{"formula": "tetragonal K4InSbCl12", "sg": "P4/mmm", "xc": "ML-r²SCAN+rVV10 shifted to the HSE06 gap", "birefringence in the long-wavelength limit": 0.0143}
{"formula": "orthorhombic Ba4YScTi4O15", "sg": "Cmmm", "xc": "ML-r²SCAN shifted to the HSE06 gap with spin–orbit coupling", "birefringence in the long-wavelength limit": 0.0186}
{"formula": "monoclinic Na3YSc2Te6", "sg": "C2/m", "xc": "ML-r²SCAN shifted to the HSE06 gap with spin–orbit coupling", "birefringence in the long-wavelength limit": 0.255}
{"formula": "monoclinic Sr2PaAlSb4", "sg": "P2/m", "xc": "ML-r²SCAN shifted to the HSE06 gap with spin–orbit coupling", "birefringence in the long-wavelength limit": 0.68}
{"formula": "trigonal SrCu2SnSe4 (copper strontium tin selenide)", "sg": "P3121", "xc": "ML-r²SCAN shifted to the HSE06 gap", "birefringence in the long-wavelength limit": 0.053}
{"formula": "triclinic Bi2RbF12", "sg": "P-1", "xc": "ML-r²SCAN+rVV10 shifted to the HSE06 gap", "birefringence in the long-wavelength limit": 0.033}
{"formula": "trigonal BaCaAg2P2", "sg": "P-3m1", "xc": "ML-r²SCAN shifted to the HSE06 gap", "birefringence in the long-wavelength limit": 0.42}
{"formula": "tetragonal Gd2HfO5", "sg": "P4/n", "xc": "ML-r²SCAN shifted to the HSE06 gap", "birefringence in the long-wavelength limit": 0.0226}